Machine-learning estimates, not calculations

Formula; Method; Remark; Ideal work of separation [J/m²]
film of HoHg(110) (Pm-3m) on NdAlO3(11-20) (R-3c); estimated r²SCAN+rVV10; this method failed a lab check: work of separation; 1.9